{"compound": "triclinic HfZrO4 (001) [baddeleyite (001)]/Ca2Pt3O8 (0001) junction", "method": "ML-r²SCAN+rVV10 with HSE06 band edges", "valence band offset of the film with respect to the substrate [eV]": -2.1}
{"compound": "Na2HgO2 (110)/SiC (100) (F-43m) junction", "method": "ML-r²SCAN+rVV10 with HSE06 band edges", "valence band offset of the film with respect to the substrate [eV]": -1.0}
{"compound": "cubic CdSe (100)/ZnSnAs2 (110) junction", "method": "ML-r²SCAN+rVV10 with HSE06 band edges", "valence band offset of the film with respect to the substrate [eV]": -0.8}
{"compound": "InGaAs2 (100) [zincblende (110)]/In2Si2O7 (110) junction", "method": "ML-r²SCAN+rVV10 with HSE06 band edges", "valence band offset of the film with respect to the substrate [eV]": 3.5}
{"compound": "Ca2V2O7 (100)/InGaO3 (10-12) junction", "method": "ML-r²SCAN+rVV10 with HSE06 band edges", "valence band offset of the film with respect to the substrate [eV]": -0.1}
{"compound": "Pb2ZrTiO6 (100) [perovskite (110)]/FeAs2 (101) junction", "method": "ML-r²SCAN+rVV10 with HSE06 band edges", "valence band offset of the film with respect to the substrate [eV]": -1.9}
{"compound": "LaGaO3 (100)/Cu2O (110) junction", "method": "ML-r²SCAN+rVV10 with HSE06 band edges", "valence band offset of the film with respect to the substrate [eV]": -2.6}
{"compound": "MgCl2 (0001)/BaPdS2 (110) junction", "method": "ML-r²SCAN+rVV10 with HSE06 band edges", "valence band offset of the film with respect to the substrate [eV]": -5.0}
{"compound": "orthorhombic CaSnO3 (001)/Ba3As14 (010) junction", "method": "ML-r²SCAN+rVV10 with HSE06 band edges", "valence band offset of the film with respect to the substrate [eV]": -2.7}
{"compound": "F-43m InP(110) on P63/mmc K3P(10-10)", "method": "ML-r²SCAN+rVV10 with HSE06 band edges", "valence band offset of the film with respect to the substrate [eV]": -0.9}
{"compound": "P-4m2 CdZnTe2(100) [zincblende (110)] on F-43m InAs(110)", "method": "ML-r²SCAN+rVV10 with HSE06 band edges", "valence band offset of the film with respect to the substrate [eV]": -0.2}
{"compound": "YCrO3 (100)/SiC2N4 (111) junction", "method": "ML-r²SCAN+rVV10 with HSE06 band edges", "valence band offset of the film with respect to the substrate [eV]": 0.5}
{"compound": "P63mc ZnO(11-20) on Pa-3 MgSe2(110)", "method": "ML-r²SCAN+rVV10 with HSE06 band edges", "valence band offset of the film with respect to the substrate [eV]": -1.4}
{"compound": "LiBr (110)/t-ZrO2 (001) junction, coincidence cell 3", "method": "ML-r²SCAN+rVV10 with HSE06 band edges", "valence band offset of the film with respect to the substrate [eV]": 1.4}
{"compound": "orthorhombic perovskite BaTiO3 (010)/Sr3Sn2O7 (100) junction, coincidence cell 2", "method": "ML-r²SCAN+rVV10 with HSE06 band edges", "valence band offset of the film with respect to the substrate [eV]": -0.6}
{"compound": "R3m ZrCl2(0001) on P21/c SrBiO3(011)", "method": "ML-r²SCAN+rVV10 with HSE06 band edges", "valence band offset of the film with respect to the substrate [eV]": 0.0}
{"compound": "AlAsO4 (01-12)/Lu2WO6 (101) junction", "method": "ML-r²SCAN+rVV10 with HSE06 band edges", "valence band offset of the film with respect to the substrate [eV]": -0.8}
{"compound": "F-43m ZnS(110) on P42/nmc ZrO2(001)", "method": "ML-r²SCAN+rVV10 with HSE06 band edges", "valence band offset of the film with respect to the substrate [eV]": 2.4}
{"compound": "CuGaSe2 (101)/Sr2SnS4 (010) junction, coincidence cell 2", "method": "ML-r²SCAN+rVV10 with HSE06 band edges", "valence band offset of the film with respect to the substrate [eV]": 1.2}
{"compound": "Sr3P2O8 (0001)/Al2Ge2O7 (100) junction", "method": "ML-r²SCAN+rVV10 with HSE06 band edges", "valence band offset of the film with respect to the substrate [eV]": 1.9}
{"compound": "SiC (110) (F-43m)/hexagonal MoS2 (0001) junction", "method": "ML-r²SCAN+rVV10 with HSE06 band edges", "valence band offset of the film with respect to the substrate [eV]": -0.9}
{"compound": "polar orthorhombic ZrO2 (100)/TlErS2 (0001) junction", "method": "ML-r²SCAN+rVV10 with HSE06 band edges", "remark": "4f levels left out", "valence band offset of the film with respect to the substrate [eV]": -4.0}
{"compound": "BaF2 (110)/RuSi (110) junction", "method": "ML-r²SCAN+rVV10 with HSE06 band edges", "valence band offset of the film with respect to the substrate [eV]": -5.1}
{"compound": "P42/mnm MgF2(110) on P63/mmc MoSe2(0001)", "method": "ML-r²SCAN+rVV10 with HSE06 band edges", "valence band offset of the film with respect to the substrate [eV]": -6.1}
{"compound": "Ca2SnO4 (010)/BeSe (100) junction", "method": "ML-r²SCAN+rVV10 with HSE06 band edges", "valence band offset of the film with respect to the substrate [eV]": -2.5}
{"compound": "Fd-3m C(110) on Pnma Na2S5(110)", "method": "ML-r²SCAN+rVV10 with HSE06 band edges", "valence band offset of the film with respect to the substrate [eV]": -0.8}
{"compound": "LaN (100)/SnO2 (110) junction", "method": "ML-r²SCAN+rVV10 with HSE06 band edges", "valence band offset of the film with respect to the substrate [eV]": 3.2}
{"compound": "rhombohedral LaAlO3 (10-14)/Ba3V2O8 (01-12) junction", "method": "ML-r²SCAN+rVV10 with HSE06 band edges", "valence band offset of the film with respect to the substrate [eV]": 0.6}
{"compound": "F-43m ZnTe(110) on Fm-3m K2PtCl6(111)", "method": "ML-r²SCAN+rVV10 with HSE06 band edges", "valence band offset of the film with respect to the substrate [eV]": 2.2}
{"compound": "Fm-3m CeO2(111) on Pbcn Rh2S3(001)", "method": "ML-r²SCAN+rVV10 with HSE06 band edges", "valence band offset of the film with respect to the substrate [eV]": -1.8}
{"compound": "KF (100)/CuGaS2 (110) junction, coincidence cell 3", "method": "ML-r²SCAN+rVV10 with HSE06 band edges", "valence band offset of the film with respect to the substrate [eV]": -3.4}
{"compound": "Lu2WO6 (001)/YSF (0001) junction", "method": "ML-r²SCAN+rVV10 with HSE06 band edges", "valence band offset of the film with respect to the substrate [eV]": -1.7}